# Predictions of a model fitted to DFT for possibly hypothetical materials (not first-principles results)

Formula, Space group, Method, Remark, Predicted band gap [eV]
Nd2Zr3O8Cl2, Pc, ML-r2SCAN+rVV10, 4f levels left out, 4.36